Every entry in this file is a machine-learned estimate of what the listed functional would return, not a calculated or measured result. Some random noise has been added.

Note that the ML-predicted r2SCAN+rVV10 work of separation (relaxed, with the impurity staying on whichever surface gives the lower energy) for fluorite-type CaF2(111) coated with Os(0001), with Cr at 6.7 atoms per nm² at the boundary (remark: this method failed a lab check: a work of adhesion's change between two substrates) is 1.2 J/m2.
For the RuAl(110)-on-polar orthorhombic hafnia-type HfO2(210) interface carrying a sheet density of 1.1e15 O atoms per cm² (remark: this method failed a lab check: a work of adhesion's change between two substrates), ML-predicted r2SCAN+rVV10 gives the relaxed separation work (lower of the values for leaving the impurity on the film or on the substrate) as 1.97 J/m2.
In this work, the relaxed work of adhesion for the K(110)/B-ended CuAl2-type Ta2B(001) interface after the addition of 1.57 ML of O (remark: not checked against measurements) at the ML-predicted r2SCAN level is 1.2 J/m2.
The ML-predicted r2SCAN+rVV10 functional places the work of separation (relaxed separated slabs minus the joined interface, per unit area, with the impurity on its preferred side) for CuZn(110) bonded to Ni2Si(210) (Co2Si structure) with a sheet density of 7.3e14 B atoms per cm² in between (remark: this method has passed no lab check, and failed one on pairs that react) at 2.5 J/m2.
For the work of separation after relaxation of Ag(111) on ruthenium diboride-type OsB2(210) with H at an areal density of 6.3 nm^-2 where the two meet (remark: this method has passed no lab check, and failed one on pairs that react), ML-predicted r2SCAN+rVV10 yields 1.6 J/m2.
